Surrogate-model predictions

{"formula": "diamond cubic Si", "sg": "Fd-3m", "case": "complex of an interstitial C atom and the Ni_i defect at nearest-neighbour separation", "xc": "surrogate HSE06", "binding energy associated with C_i(-1) + Ni_i(0) → C_i–Ni_i(-1) [eV]": 0.92}
{"formula": "ZB GaAs", "case": "Ba_Ga-Te_As complex", "xc": "surrogate HSE06", "remark": "shallow levels aren't counted", "ε(+1/0) referenced to the valence band edge [eV]": 0.1}